Estimates for ideal, clean interfaces

Ba(110) on an orthorhombic perovskite-structured LaGaO₃(120) substrate | surrogate r²SCAN+rVV10 (remark: this method failed a lab check: a work of adhesion's change between two substrates) | W_sep 1.59 J m-2
Fd3̄m LuIr₂(100) on top of F4̄3m AlP(110) | surrogate r²SCAN+rVV10 (remark: this method failed a lab check: work of separation) | W_sep 2.54 J m-2
P6₃/mmc Er(101̄0) on top of P4/nmm SrHCl(001) | surrogate r²SCAN+rVV10 (remark: this method failed a lab check: work of separation) | W_sep 0.49 J m-2
Pm3̄m HoHg(111) on top of R3̄m MoB₂(101̄4) | surrogate r²SCAN+rVV10 | W_sep 2.71 J m-2
Fd-3m HfMo2(110) on P-1 HfZrO4(001) [baddeleyite (001)] | surrogate r²SCAN+rVV10 (remark: this method failed a lab check: work of separation) | W_sep 2.65 J m-2
Pbcn FeAl3Si2(001) on F-43m NiMnSb(100) | surrogate r²SCAN+rVV10 | W_sep 3.65 J m-2
P6₃/mmc Tc(0001) on top of P4/mcc TaTe₄(100) | surrogate r²SCAN+rVV10 | W_sep 1.51 J m-2
Pm3̄m PaIr₃(111) on top of Pnma LaInO₃(110) | surrogate r²SCAN+rVV10 (remark: this method failed a lab check: work of separation) | W_sep 2.75 J m-2
Fm3̄m Rb₂TeCl₆(110) on top of Fm3̄m Tl₂PtCl₆(110) | surrogate r²SCAN+rVV10 | W_sep 0.35 J m-2
Pm3̄m SrMg(100) on top of F4̄3m ZnTe(100) | surrogate r²SCAN+rVV10 (remark: this method failed a lab check: work of separation) | W_sep 1.5 J m-2
I4/mmm TaNi₂(112) on top of P4/mmm FePt(001) | surrogate r²SCAN+rVV10 | W_sep 5.06 J m-2
Fm3̄m LaTe(100) on top of P4̄m2 InGaAs₂(100) [zincblende (110)] | surrogate r²SCAN+rVV10 (remark: this method failed a lab check: work of separation) | W_sep 1.02 J m-2
Fm3̄m HgPo(110) on top of R3̄c NdAlO₃(101̄4) | surrogate r²SCAN+rVV10 (remark: this method failed a lab check: work of separation) | W_sep 0.75 J m-2
P63/mmc PdTe(10-10) on Fm-3m Rh(111) | surrogate r²SCAN+rVV10 | W_sep 2.34 J m-2
Pnma NiSi(001) on P-62m Pd2Si(10-10) | surrogate r²SCAN+rVV10 | W_sep 3.11 J m-2
Fd-3m LuRh2(110) on P-62m TaN(10-11) | surrogate r²SCAN+rVV10 | W_sep 3.56 J m-2
Pm3̄m TaIr₃(100) on top of Fd3̄m YIr₂(111) | surrogate r²SCAN+rVV10 | W_sep 4.44 J m-2
Pm3̄m Cu₃Au(100) on top of Pm3̄m TiRu(111) | surrogate r²SCAN+rVV10 | W_sep 3.89 J m-2
Fm3̄m TiC(100) on top of Fd3̄m ZnAl₂S₄(100) | surrogate r²SCAN+rVV10 (remark: this method failed a lab check: work of separation) | W_sep 0.79 J m-2
I4/mcm Pt₃Ge(211) on top of Fm3̄m Cu(100) | surrogate r²SCAN+rVV10 | W_sep 3.43 J m-2
Pm3̄m ScPt(111) on top of R3̄m Sr₃V₂O₈(0001) | surrogate r²SCAN+rVV10 (remark: this method failed a lab check: work of separation) | W_sep 1.35 J m-2
P3̄m1 Sc₂C(011̄1) on top of P6₃/mmc Ho(0001) | surrogate r²SCAN+rVV10 | W_sep 2.39 J m-2
P6₃/mmc V₂GaC(0001) on top of Pm3̄m ScAl₃(110) | surrogate r²SCAN+rVV10 | W_sep 3.77 J m-2
F4̄3m CdS(111)B on top of Pnma BiF₃(101) | surrogate r²SCAN+rVV10 | W_sep 0.61 J m-2
P6₃/mmc Zr(0001) on top of Pm3̄m Ti₃AlC(100) | surrogate r²SCAN+rVV10 | W_sep 3.6 J m-2
Pm3̄m SrHg(110) on top of P4̄m2 AlInP₂(112) [zincblende (110)] | surrogate r²SCAN+rVV10 (remark: this method failed a lab check: work of separation) | W_sep 1.56 J m-2
Hf(0001) on LaInO3(100) (orthorhombic perovskite structure) | surrogate r²SCAN+rVV10 (remark: this method failed a lab check: a work of adhesion's change between two substrates) | W_sep 3.87 J m-2
I4/mmm Ba₂ZnN₂(101) on top of R3̄m RbLuS₂(0001) | surrogate r²SCAN+rVV10 | W_sep 0.9 J m-2
Fd3̄m C(110) on top of I4̄2m Cu₂CdSiTe₄(110) | surrogate r²SCAN+rVV10 | W_sep 1.69 J m-2
I41md TaAs(103) on Pnma Sb2Se3(101) | surrogate r²SCAN+rVV10 (remark: this method failed a lab check: work of separation) | W_sep 0.58 J m-2
P63/mmc PtSn(10-10) on P63/mmc PdTe(10-11) | surrogate r²SCAN+rVV10 | W_sep 1.36 J m-2
Fm3̄m LaS(100) on top of Pnnm CuSe₂(010) | surrogate r²SCAN+rVV10 | W_sep 1.96 J m-2